Surrogate-model predictions

4H-SiC, Co hopping between interstitial positions, q=+2 by ML-predicted DFT (r2SCAN) → migration barrier 2.25 eV
wurtzite AlN, Bi hopping between interstitial positions, q=+3 by ML-predicted DFT (r2SCAN) → migration barrier 1.83 eV
ordered zincblende In0.5Ga0.5As, Pt hopping between interstitial positions, q=+2 by ML-predicted DFT (r2SCAN) → migration barrier 0.78 eV
SiO2 [P3221], Sr migration by the interstitial mechanism, α-quartz, charge +2 by surrogate DFT (r2SCAN) → migration barrier 0.38 eV